ML estimates for materials that may not exist

We ran ML-r2SCAN meta-GGA on Ni₈In₂Sn (C2/m) and found that its figure of merit ρλ along the optimal transport axis is 8.7 ×10⁻¹⁶ Ω m². We ran ML-r2SCAN meta-GGA on Lu₂ReBi₂ (Pnma) and found that its smallest intraband plasma frequency is 1.49 eV.